Learned estimates of DFT results (not first-principles results)

barium orthosilicate (Ba2SiO4) (Pnma, no. 62), neutral barium monovacancy, at the Ba-rich extreme by ML-r2SCAN → E_form 9.4 eV
SrNbTe3 (Pm-3m, no. 221), neutral tellurium monovacancy, at the Te-rich extreme by ML-r2SCAN → E_form 1.4 eV